## melt-quenched amorphous niobium phosphorus lanthanum oxide (Nb0.43P0.35La0.22O2.28)
ML-r2SCAN with HSE06's shift results
remark: a learned potential made the glass; this method failed a lab check
predicted optical gap E_opt from Tauc extrapolation: 4.51 eV

## melt-quenched amorphous zirconium zinc aluminum oxide (Zr0.65Zn0.21Al0.14O1.72)
ML-r2SCAN with HSE06's shift results
remark: a learned potential made the glass; this method failed a lab check
predicted optical gap E_opt from Tauc extrapolation: 5.13 eV

## amorphous La48Si40Zr8B4 oxide
ML-r2SCAN with HSE06's shift results
remark: a learned potential made the glass; this method failed a lab check
predicted optical gap E_opt from Tauc extrapolation: 5.92 eV

## melt-quenched amorphous S-Ag-Se (43 at.% Ag and 10 at.% Se, balance S)
ML-r2SCAN with HSE06's shift results
remark: a learned potential made the glass; this method failed a lab check
predicted optical gap E_opt from Tauc extrapolation: 1.09 eV